ML estimates for materials that may not exist (not simulated directly).

We ran ML-DFT-r2SCAN on Bi$_{2}$SnAuO$_{6}$ in #14 and found that its stiffness matrix element C$_{66}$ is 43.3 GPa.
When Y$_{5}$CuAl$_{4}$ in #123 is calculated with ML-DFT-r2SCAN, the stiffness matrix element C$_{66}$ is 61.8 GPa.
When Ni$_{9}$Hf$_{2}$Sb in #123 is calculated with ML-DFT-r2SCAN, the stiffness matrix element C$_{66}$ is 113.6 GPa.
We ran ML-DFT-r2SCAN on SrPt$_{2}$ZnAl in #119 and found that its stiffness matrix element C$_{66}$ is 27.2 GPa.
When Ag$_{3}$Ir in #59 is calculated with ML-DFT-r2SCAN, the stiffness matrix element C$_{66}$ is 33.9 GPa.
We ran ML-r2SCAN+U on MnTi25O52 in I-4 and found that its stiffness matrix element C$_{66}$ is 68.3 GPa.
When Pt$_{2}$Mg in #62 is calculated with ML-DFT-r2SCAN, the stiffness matrix element C$_{66}$ is 81.3 GPa.
We ran ML-DFT-r2SCAN on AlTi4N4 in I4/m and found that its stiffness matrix element C$_{66}$ is 148.2 GPa.
When MnNaSnS$_{3}$ in #63 is calculated with ML-DFT-r2SCAN, the stiffness matrix element C$_{66}$ is 12.4 GPa.
We ran ML-DFT-r2SCAN on ZrAlRuP$_{2}$ in #119 and found that its stiffness matrix element C$_{66}$ is 93.6 GPa.
When CsPoF$_{5}$ in #62 is calculated with ML-DFT-r2SCAN, the stiffness matrix element C$_{66}$ is 9.5 GPa.
We ran ML-DFT-r2SCAN on Zn$_{2}$Pd$_{3}$RhBi$_{4}$ in #115 and found that its stiffness matrix element C$_{66}$ is 23.4 GPa.
We ran ML-DFT-r2SCAN on MgCd$_{2}$S$_{3}$ in #9 and found that its stiffness matrix element C$_{66}$ is 21.2 GPa.
When LaMgB$_{5}$O$_{10}$ (lanthanum magnesium pentaborate) in #14 is calculated with ML-DFT-r2SCAN, the stiffness matrix element C$_{66}$ is 83.5 GPa.
We ran ML-DFT-r2SCAN on Ti2Fe2CIrGa2 in P-4m2 and found that its stiffness matrix element C$_{66}$ is 68.9 GPa.
When La9ZrAl2NiPt in P4/nmm is calculated with ML-DFT-r2SCAN, the stiffness matrix element C$_{66}$ is 20.8 GPa.
We ran ML-DFT-r2SCAN on La$_{8}$In$_{4}$Co$_{3}$PtC$_{4}$ in #10 and found that its stiffness matrix element C$_{66}$ is 32.2 GPa.
We ran ML-DFT-r2SCAN on Zr4Ta in I4/m and found that its stiffness matrix element C$_{66}$ is 27.7 GPa.
When Eu$_{2}$Al in #62 is calculated with ML-DFT-r2SCAN, the stiffness matrix element C$_{66}$ is 20.6 GPa.
We ran ML-DFT-r2SCAN on Rb2Dy4Cu4S9 in C2/m and found that its stiffness matrix element C$_{66}$ is 37.8 GPa.
We ran ML-DFT-r2SCAN on BaIn$_{2}$GaSi in #44 and found that its stiffness matrix element C$_{66}$ is 25.5 GPa.
When Sr4CoTaO8 in Cmmm is calculated with ML-r2SCAN+U, the stiffness matrix element C$_{66}$ is 76.3 GPa.
When Hf$_{2}$CuP in #11 is calculated with ML-DFT-r2SCAN, the stiffness matrix element C$_{66}$ is 107.2 GPa.
We ran ML-DFT-r2SCAN on ScP (scandium phosphide) in #62 and found that its stiffness matrix element C$_{66}$ is 71.8 GPa.